Properties predicted by machine learning for real and hypothetical materials (not simulated directly).

ML-r²SCAN run on TbAuGe in P63mc (remark: 4f levels left out) finished: predicted band-gap energy = 0.00 eV
ML-r²SCAN run on monoclinic AcLa4Y4Pt in C2, monoclinic finished: predicted band-gap energy = 0.00 eV